Estimates for ideal, clean interfaces

According to ML-estimated r2SCAN+rVV10, Pnma HfSi(110) on P63/mmc NbSe2(0001) has a W_sep of 1.3 J m⁻². According to ML-estimated r2SCAN+rVV10, Mo₃Ga(111)/KDyS₂(0001) (remark: this method failed a lab check: work of separation) has a W_sep of 0.5 J m⁻². At the ML-estimated r2SCAN+rVV10 level, Y₆WO₁₂(10-11)/KPrS₂(0001) shows a W_sep of 0.7 J m⁻². At the ML-estimated r2SCAN+rVV10 level, ZrIr₃(111)/PtS₂(0001) (remark: this method failed a lab check: work of separation) shows a W_sep of 2 J m⁻². At the ML-estimated r2SCAN+rVV10 level, MoSi₂(110)/TiN(100) shows a W_sep of 1.8 J m⁻². At the ML-estimated r2SCAN+rVV10 level, Al(001) on a SiO₂(110) (rutile structure) substrate (remark: this method failed a lab check: a work of adhesion's change between two substrates) shows a W_sep of 1 J m⁻². According to ML-estimated r2SCAN+rVV10, PdAs₂(110)/KYS₂(10-14) (remark: this method failed a lab check: work of separation) has a W_sep of 0.5 J m⁻². According to ML-estimated r2SCAN+rVV10, Zr₅Ge₃(10-10)/Co₂Si(100) has a W_sep of 5 J m⁻². According to ML-estimated r2SCAN+rVV10, hexagonal La(0001)/TiIr₃(110) has a W_sep of 4.4 J m⁻². At the ML-estimated r2SCAN+rVV10 level, W₅Si₃(110)/Ta₂C(01-11) shows a W_sep of 4.2 J m⁻². According to ML-estimated r2SCAN+rVV10, Mg(10-11)/Cu₂SiS₃(010) (remark: this method failed a lab check: work of separation) has a W_sep of 1.3 J m⁻². At the ML-estimated r2SCAN+rVV10 level, Nb(100)/CaI₂(0001) (remark: this method failed a lab check: work of separation) shows a W_sep of 0.4 J m⁻².